# Approximate values from a learned model for real and hypothetical materials (not first-principles results)

ordered Ge0.25Si0.75O2 in P3221, trigonal, Al replacing Ge (Al_Ge) | ML-HSE06 (remark: further charges may be stable) | transition level ε(0/-) measured from the VBM: 1.42 eV
ordered Cd0.5Zn0.5SiAs2 in I-4, tetragonal, vacancy on the As sublattice (V_As) | ML-HSE06 (remark: further charges may be stable) | transition level ε(0/-) measured from the VBM: 0.59 eV
SrTe in Fm-3m, N on Te's site | ML-HSE06 (remark: further charges may be stable) | transition level ε(0/-) measured from the VBM: 0.95 eV
In6Se7 in P21/m, monoclinic, N replacing Se (N_Se) | ML-HSE06 (remark: further charges may be stable) | transition level ε(0/-) measured from the VBM: 0.01 eV
strontium trisulfide in Aea2, orthorhombic, N replacing S (N_S) | ML-r2SCAN+rVV10 with HSE06 band edges (remark: further charges may be stable) | transition level ε(0/-) measured from the VBM: 1.18 eV
zirconium trisulfide in P21/m, monoclinic, N replacing S (N_S) | ML-r2SCAN+rVV10 with HSE06 band edges (remark: further charges may be stable) | transition level ε(0/-) measured from the VBM: 1.23 eV
YGaS3 in Cmc21, orthorhombic, Mn replacing Ga (Mn_Ga) | ML-r2SCAN+rVV10 with HSE06 band edges (remark: further charges may be stable) | transition level ε(0/-) measured from the VBM: 1.24 eV
Rb2AgSbS4 in Pnn2, orthorhombic, Si replacing Sb (Si_Sb) | ML-r2SCAN+rVV10 with HSE06 band edges (remark: further charges may be stable) | transition level ε(0/-) measured from the VBM: 0.75 eV
Sr2Zn2O2SeS in P3m1, trigonal, vacancy on the Se sublattice (V_Se) | ML-r2SCAN with HSE06 band edges (remark: further charges may be stable) | transition level ε(0/-) measured from the VBM: 2.98 eV
Sr4AlNbO8 in P21/c, monoclinic, Li replacing Sr (Li_Sr) | ML-HSE06 (remark: further charges may be stable) | transition level ε(0/-) measured from the VBM: 0.84 eV
lithium hexafluoroarsenate in R-3, rhombohedral, Si replacing As (Si_As) | ML-r2SCAN with HSE06 band edges (remark: further charges may be stable) | transition level ε(0/-) measured from the VBM: 3.86 eV
polar orthorhombic hafnia in Pca21, orthorhombic, Bi replacing O (Bi_O) | ML-HSE06 (remark: further charges may be stable) | transition level ε(0/-) measured from the VBM: 3.71 eV
Gd2O2S in P-3m1, O vacancy | ML-r2SCAN with HSE06 band edges (remark: further charges may be stable) | transition level ε(0/-) measured from the VBM: 3.90 eV
C24H26N4Ni2O16 in P-1, triclinic, Al replacing H (Al_H) | ML-HSE06 (remark: further charges may be stable) | transition level ε(0/-) measured from the VBM: 3.06 eV
Sr3GeO in Pnma, Al on Ge's site | ML-r2SCAN+rVV10 with HSE06 band edges (remark: further charges may be stable) | transition level ε(0/-) measured from the VBM: 0.24 eV
GdNb2AlO8 in Pbam, orthorhombic, vacancy on the O sublattice (V_O) | ML-DD-RSH-CAM (remark: further charges may be stable) | transition level ε(0/-) measured from the VBM: 5.16 eV
Ga2TeS2 in Cc, N on S's site | ML-HSE06 (remark: further charges may be stable) | transition level ε(0/-) measured from the VBM: 0.33 eV
CdP4 in P41212, Cu on P's site | ML-HSE06 (remark: further charges may be stable) | transition level ε(0/-) measured from the VBM: 0.46 eV
ordered Cd0.5Zn0.5Te in I-42d, tetragonal, Li replacing Cd (Li_Cd) | ML-HSE06 (remark: further charges may be stable) | transition level ε(0/-) measured from the VBM: 0.04 eV
AuIn3As2S2 in P-4m2, tetragonal, Au-on-In antisite (Au_In) | ML-HSE06 (remark: further charges may be stable) | transition level ε(0/-) measured from the VBM: 0.23 eV
Ca2HfO4 in Pbam, orthorhombic, Nb replacing Hf (Nb_Hf) | ML-r2SCAN with HSE06 band edges (remark: further charges may be stable) | transition level ε(0/-) measured from the VBM: 4.90 eV
SiS2 in I-42d, B on Si's site | ML-DD-RSH-CAM (remark: further charges may be stable) | transition level ε(0/-) measured from the VBM: 1.32 eV
Cu2MgSiSe3S in Cm, monoclinic, vacancy on the Se sublattice (V_Se) | ML-HSE06 (remark: further charges may be stable) | transition level ε(0/-) measured from the VBM: 1.70 eV
iron ditelluride in Pnnm, orthorhombic, As replacing Te (As_Te) | ML-r2SCAN with HSE06 band edges (remark: further charges may be stable) | transition level ε(0/-) measured from the VBM: 0.09 eV
BiCuPdSe3 in P212121, Ni on Cu's site | ML-r2SCAN with HSE06 band edges (remark: further charges may be stable) | transition level ε(0/-) measured from the VBM: 0.87 eV
Ca3Ga2As4 in C2/c, monoclinic, Ga-on-Ca antisite (Ga_Ca) | ML-HSE06 (remark: further charges may be stable) | transition level ε(0/-) measured from the VBM: 0.37 eV
BeAs2 in C2, Sn on As's site | ML-DD-RSH-CAM (remark: further charges may be stable) | transition level ε(0/-) measured from the VBM: 0.28 eV
cotunnite-type calcium fluoride, S replacing F (S_F) | ML-HSE06 (remark: further charges may be stable) | transition level ε(0/-) measured from the VBM: 4.77 eV
Ag2MgSnS4 in I-4, tetragonal, Al replacing Sn (Al_Sn) | ML-HSE06 (remark: further charges may be stable) | transition level ε(0/-) measured from the VBM: 0.16 eV
BaY4Si5O17 in P21/m, Zr on Y's site | ML-r2SCAN with HSE06 band edges (remark: further charges may be stable) | transition level ε(0/-) measured from the VBM: 6.48 eV
Sr7Zr(BO3)6 in R-3, rhombohedral, C replacing O (C_O) | ML-r2SCAN with HSE06 band edges (remark: further charges may be stable) | transition level ε(0/-) measured from the VBM: 2.96 eV